Calculated results with some random noise added

Formula, Symmetry, System, Method, Remark, Result
"hafnon, HfSiO4", -, first-neighbour pair formed by an interstitial H atom and the Y_Hf substitutional defect, approximate HSE06, -, binding energy (attraction positive) for Y_Hf(-1) + H_i(-1) → Y_Hf–H_i(-2) -0.31 eV
θ-Al2O3, -, "interstitially diffusing Ru in charge state +1, unpaired electrons: 1", approximate HSE06, -, kinetic barrier to long-range diffusion (along [0 1 0]) 0.05 eV
hexagonal La2O3, -, C atom occupying a La site, approximate HSE06, C_La(-3) can rearrange into a lower defect; C_La can rearrange into a lower defect; the host may rearrange around C_La(-4); the host may rearrange around C_La(-3), transition level above valence band (-3/-4) 3.73 eV
wurtzite AlN, -, one S atom in place of a host N atom and the Zr_Al substitutional defect on neighbouring sites, approximate HSE06, -, binding energy (positive if they attract) (S_N(+1) + Zr_Al(-1) → S_N–Zr_Al(0)) 0.98 eV
4H-SiC, -, germanium on the silicon site beside fluorine at a carbon site, approximate HSE06, -, "+3/+1 level, VBM-referenced 0.79 eV"
"SiGe, ordered as zinc blende (the real alloy is random)", -, P on Ge's site next to P on Ge's site, approximate HSE06, P_Ge–P_Ge(0) can rearrange into a lower defect; P_Ge–P_Ge can rearrange into a lower defect, +1/0 ionization level above the VBM 0.98 eV
diamond cubic Si, Fd-3m, complex of B replacing a Si atom and Ga replacing a Si atom, approximate HSE06, -, "energy lowering upon pairing, B_Si(-1) + Ga_Si(-1) → B_Si–Ga_Si(-2) -0.42 eV"
wurtzite ZnO, -, substitutional Al on the Zn site immediately neighbouring a vacant O site, approximate HSE06, -, binding energy (positive if they attract) (between neutral defects) -0.92 eV
monoclinic HfO2, P21/c, nearest-neighbor pair of a Ta_Hf substitution and a C_O substitution, approximate HSE06, C_O–Ta_Hf(+7) may not be converged; the host may rearrange around C_O(+6); C_O(+6) may not be converged, binding energy (positive if they attract) (C_O(+6) + Ta_Hf(+1) → C_O–Ta_Hf(+7)) -2.1 eV
WS2, -, "+1 state of diffusing Cu interstitials, bulk 2H", approximate r2SCAN, -, energy barrier for diffusion (excluding formation) (within the (0 0 1) plane) 0.19 eV
germanium, -, In_Ge substitutional defect in the first coordination shell of Bi substituting for Ge, approximate HSE06, -, binding energy (positive if they attract) (Bi_Ge(+1) + In_Ge(-1) → Bi_Ge–In_Ge(0)) 0.52 eV
bixbyite In2O3, -, Zn at a site normally held by In next to Si on the In sublattice, approximate HSE06, -, binding energy of the neutral pair 2.37 eV
monoclinic ZrO2, -, 1NN complex of substitutional Nb on the Zr site with a single Y atom replacing Zr, approximate HSE06, -, transition level for +1/0 relative to the VBM 0.23 eV
"crystalline InGaZnO4, with Ga and Zn ordered in rows", -, 0 state of interstitial He atoms, approximate HSE06, -, migration enthalpy (along [0 1 0]) 0.93 eV
beta-Si3N4, P63/m, V_Si vacancy, approximate HSE06, v_Si can rearrange into a lower defect, "-2/-3 level, VBM-referenced 3.15 eV"
alpha-GaN, -, vacant gallium site beside calcium substituting for gallium, approximate HSE06, Ca_Ga–v_Ga(-4) may not be converged; Ca_Ga–v_Ga can rearrange into a lower defect, binding energy of the complex formed via Ca_Ga(-1) + v_Ga(-3) → Ca_Ga–v_Ga(-4) -1.27 eV
rock-salt MgO, -, V_O vacancy next to a H_i interstitial, approximate HSE06, the atom fills the vacancy, binding energy (positive if they attract) (between neutral defects) 2.97 eV
zinc-blende GaAs, -, Ga atom occupying an As site, approximate HSE06, -, transition level for 0/-1 relative to the VBM 0.73 eV
zinc-blende InP, F-43m, nearest-neighbor pair of a missing P atom and O at a P site, approximate HSE06, the host may rearrange around O_P–v_P(0), neutral-state association energy 1.12 eV
quartz (SiO2), P3221, B-on-Si substitution and Al occupying one Si site on neighbouring sites, approximate HSE06, the host may rearrange around Al_Si–B_Si(0), "energy lowering upon pairing, Al_Si(0) + B_Si(0) → Al_Si–B_Si(0) 1.19 eV"
ZrSiO4, I41/amd, "Cu migration by the interstitial mechanism, zircon-type, charge +2, unpaired electrons: 1", approximate r2SCAN, -, kinetic barrier to long-range diffusion (along [0 0 1]) 0 eV
sphalerite ZnSe, -, first-neighbour pair formed by the Li_Zn substitutional defect and Li on the Zn sublattice, approximate HSE06, -, binding energy when E_F lies at the conduction band's bottom -0.21 eV
bixbyite Y2O3, -, complex of Al at an Y site and N on the O site, approximate HSE06, -, binding energy evaluated at the conduction band's bottom 0.15 eV
rhombohedral LaAlO3, -, complex of N at an O site and a La vacancy, approximate HSE06, -, association energy for N_O(+3) + v_La(-1) → N_O–v_La(+2) 4.1 eV